Estimated by a model fitted to DFT

With surrogate r2SCAN, we obtain for Co migration by the interstitial mechanism in SnO2 [P42/mnm] (rutile, charge +1) a migration barrier of 0.55 eV.

Calculations on I(i)(+1) in WS2 [P63/mmc] (bulk 2H) with surrogate r2SCAN yield a diffusion barrier of 0.81 eV.

With surrogate HSE06, we obtain for C at a Ga site beside substitutional Al on the Ga sublattice in β-Ga2O3 (remark: shallow levels aren't counted) a ε(+2/+1) − E_V of 0.44 eV.

Calculations on the Al_Zr-Ti_Zr complex in Hf0.5Zr0.5O2 in hafnia's polar orthorhombic form, with Hf and Zr in alternate (001) planes with surrogate HSE06 yield an equilibrium binding energy at mid-gap of 0.19 eV.

Calculations on Li on Mg's site next to interstitial N in rock-salt MgO with ML-HSE06 yield a complex binding energy for total charge +1 of 1.8 eV.

With surrogate HSE06, we obtain for Mg at a Ti site paired with Si substituting for O in anatase TiO2 [I41/amd] (remark: shallow levels aren't counted) a location of ε(+2/0) above the valence band edge of 3.26 eV.

With ML-predicted HSE06, we obtain for Ag on Cd's site next to Mn on Cd's site in zinc-blende CdTe a complex binding energy with E_F at the conduction band's bottom of -0.19 eV.

Calculations on a complex of N at an interstitial site and a single Sc atom replacing Ge at nearest-neighbour separation in rutile GeO2 with ML-HSE06 yield an energy released by the reaction Sc_Ge(-1) + N_i(+2) → Sc_Ge–N_i(+1) of 1.38 eV.

With ML-estimated HSE06, we obtain for the 1NN complex of interstitial K with a single K interstitial in germanium a reaction energy gain for K_i(+1) + K_i(+1) → K_i–K_i(+2) of -0.15 eV.

With estimated HSE06, we obtain for the Sc-on-Si substitution immediately neighbouring one Ba atom in place of a host Si atom in β-Si3N4 (remark: shallow levels aren't counted) a transition level above valence band (-1/-2) of 2.39 eV.

With ML-predicted HSE06, we obtain for Mg substituting for C beside Al on the Si site in 3C-SiC a binding energy (positive if they attract) (Al_Si(-1) + Mg_C(-1) → Al_Si–Mg_C(-2)) of -0.2 eV.

With estimated HSE06, we obtain for Cd on Ga's site next to Sc on In's site in CuAu-I ordered InGaAs2 (an ordered alloy) a binding energy (positive if they attract) (Fermi level at the valence band's top) of 0.01 eV.

Calculations on a nearest-neighbor pair of Ga replacing an In atom and Ca replacing an In atom in bixbyite In2O3 with ML-HSE06 (remark: shallow levels aren't counted) yield a E(+1/0) − E_VBM of 0.42 eV.

Calculations on Lu replacing an Y atom beside a Ga atom occupying an Y site in cubic Y2O3 with surrogate HSE06 yield a pair binding energy (Ga_Y(-2) + Lu_Y(0) → Ga_Y–Lu_Y(-2)) of 0.09 eV.

With ML-estimated HSE06, we obtain for the P_Hf-F_i complex in monoclinic HfO2 [P21/c] a stabilization energy of the pair in P_Hf(+1) + F_i(+1) → P_Hf–F_i(+2) of 0.35 eV.

Calculations on the Mg_Be-Si_Be pair in wurtzite BeO [P63mc] with surrogate HSE06 (remark: shallow levels aren't counted) yield a transition level above valence band (+2/0) of 6.13 eV.